Ho2Cr2GaS8 in Imm2 by ML-r2SCAN -> resistivity–mean free path product along the worst axis 327 ×10⁻¹⁶ Ω m²
Au4PtCa in R3m by ML-r2SCAN -> resistivity–mean free path product along the worst axis 22.2 ×10⁻¹⁶ Ω m²